Ag9Cr14O35 [P2/c] datasheet
ML-estimated bulk modulus (typ.): 119 GPa
Datasheet — Cd0.3Zn0.7Se
ML-estimated fundamental gap ........ 2.55 eV